compound, symmetry, theory, estimated bandgap energy [eV]
SrAgCrSe3, #63, ML-hybrid DFT (HSE06), 0.8
FeN2S2, #2, ML-hybrid DFT (HSE06), 1.6
Ba2CaBi2, Cmc21, ML-G0W0 with spin-orbit coupling, 1.5
P17H14ClNO5, #2, ML-hybrid DFT (HSE06), 3.1